Machine-learning estimates, not calculations

Formula, Space group, System, Method, Remark, Result
hexagonal germania, -, defect pair of a Sc dopant on a Ge site and a Sc dopant on a Ge site, ML-HSE06, shallow levels aren't counted, transition level above valence band (-1/-2) 3.12 eV
beta-gallium(III) oxide, -, defect pair of Na in an interstitial position and vanadium in an interstitial position, ML-HSE06, shallow levels aren't counted, transition level above valence band (+4/+3) 1.62 eV
IGZO, No. 10, "defect pair of an Ag dopant on a Ga site and a Sn dopant on a Ga site, an ordered alloy", surrogate HSE06, shallow levels aren't counted, transition level above valence band (+1/0) 0.55 eV
sinoite (disilicon dinitride oxide), -, defect pair of a Se dopant on a N site and a Te dopant on an O site, ML-estimated HSE06, shallow levels aren't counted, transition level above valence band (-1/-3) 6.47 eV
monoclinic ZrO2, P21/c, Ga on Zr's site next to Si on O's site, ML-predicted HSE06, shallow levels aren't counted, transition level above valence band (-1/-2) 3.59 eV
wurtzite GaN, P63mc, In on Ga's site next to P on Ga's site, ML-estimated HSE06, shallow levels aren't counted, transition level above valence band (+2/0) 2.94 eV
α-aluminum oxide, No. 167, defect pair of Fe in an interstitial position and Ni in an interstitial position, ML-HSE06, shallow levels aren't counted, transition level above valence band (+4/+3) 2.15 eV
4H-silicon carbide, -, defect pair of a Mg dopant on a C site and an O dopant on a C site, surrogate HSE06, shallow levels aren't counted, transition level above valence band (+2/+1) 0.79 eV